Estimates for ideal, clean interfaces

Crystal & Method & Work of separation [J/m²] \\
\hline
B(01$\bar{1}$2)/InBO$_3$(10$\bar{1}$4) interface & surrogate r2SCAN+rVV10 & 2.78 \\
Ni(111)/Os(0001) interface & surrogate r2SCAN+rVV10 & 5.09 \\